compound & symmetry & system & functional & remark & VBM depth below vacuum [eV] \\
\hline
Rb2SiF6 & Fm-3m & (111) surface, from the bulk band edges & ML-HSE06 hybrid DFT & - & 9.26 \\
monoclinic DyIn3N4 & No. 13 & (1 0 -1) surface plane, from the bulk band edges & ML-r2SCAN meta-GGA & 4f levels left out & 4.41 \\
Yb2O2(CO3) & Cmcm & (011) surface, from the bulk band edges & ML-r2SCAN meta-GGA & - & 6.13 \\
Y7CdF23 & Pm & (10-1) surface, from the bulk band edges & ML-r2SCAN meta-GGA & - & 9.05 \\
C7H6O2S5 & P21 & (100) surface, from the bulk band edges & ML-r2SCAN meta-GGA & - & 5.14 \\
monoclinic V2Mn2O7 & No. 12 & (1 1 2) surface plane, from the bulk band edges & ML-HSE06 hybrid DFT & - & 7.08 \\
Sr4OBr6 & P42/n & (100) surface, from the bulk band edges & ML-r2SCAN+rVV10 & - & 6.35 \\
Ra3Al4O9 & P-1 & (001) surface, from the bulk band edges & ML-HSE06 hybrid DFT & - & 6.02 \\
CsCl-type KI & - & (1 1 1) surface plane, from the bulk band edges & ML-r2SCAN+rVV10 & - & 5.46 \\
monoclinic In2Na2GeS6 & No. 9 & (0 0 1) surface plane, from the bulk band edges & ML-r2SCAN meta-GGA & - & 5.66 \\
monoclinic InGa2AsSe3 & No. 8 & (0 1 0) surface plane, from the bulk band edges & ML-r2SCAN+rVV10 & - & 5.35 \\
C10H16ClNO & P21 & (10-2) surface, from the bulk band edges & ML-HSE06 hybrid DFT & - & 6.25 \\
monoclinic GaMnO3 & No. 12 & (0 1 0) surface plane, from the bulk band edges & ML-HSE06 hybrid DFT & - & 6.87 \\
orthorhombic In3Ti2Ca5As3O9 & No. 19 & (0 1 0) surface plane, from the bulk band edges & ML-HSE06 hybrid DFT & - & 4.04 \\
monoclinic Sn3Ge3BSb3O18 & No. 8 & (1 0 0) surface plane, from the bulk band edges & ML-HSE06 hybrid DFT & - & 7.00 \\
Sr3La2O6 & I4/mmm & (103) surface, from the bulk band edges & ML-r2SCAN meta-GGA & - & 3.20 \\
tetragonal ordered CdTe0.5Se0.5 & No. 122 & (1 1 0) surface plane, from the bulk band edges & ML-HSE06 hybrid DFT & - & 5.96 \\
monoclinic ZrLuF7 & No. 4 & (1 0 -1) surface plane, from the bulk band edges & ML-r2SCAN meta-GGA & - & 10.65 \\
BaCu2VO5 & P212121 & (211) surface, from the bulk band edges & ML-HSE06 hybrid DFT & - & 5.98 \\
CrBC6H3F5 & P21 & (001) surface, from the bulk band edges & ML-r2SCAN+rVV10 & - & 6.56 \\
triclinic Co4TaNa7O10 & No. 2 & (1 -1 0) surface plane, from the bulk band edges & ML-HSE06 hybrid DFT & - & 4.05 \\
hexagonal GaYO3 & No. 185 & (21-30) surface plane, from the bulk band edges & ML-r2SCAN meta-GGA & - & 6.16 \\
tetragonal WScBaKO6 & No. 131 & (1 0 0) surface plane, from the bulk band edges & ML-HSE06 hybrid DFT & - & 5.82 \\
monoclinic YLuRbSbO6 & No. 5 & (0 1 0) surface plane, from the bulk band edges & ML-r2SCAN meta-GGA & - & 5.50 \\